# Output of a DFT surrogate for known or invented materials (not calculations)

| compound | space group | functional | remark | result |
|---|---|---|---|---|
| AgTiF6 | P-1, no. 2 | ML-r2SCAN+U and HSE06 | - | total (electronic + ionic) dielectric constant 9.3 |
| Tl2TaTeCl5 | I4mm, no. 107 | ML-HSE06 hybrid DFT | - | predicted VBM–CBM gap 1.90 eV |
| CsK6TiMn9Pb2Cl32 | Pmm2 | ML-r2SCAN+U | - | formation energy -1.82 eV per atom |
| amorphous Ga49Hf30Ti21 oxide | - | ML-r2SCAN with HSE06's shift | a learned potential made the glass; this method failed a lab check | predicted optical band gap Eg from the Tauc plot 4.37 eV |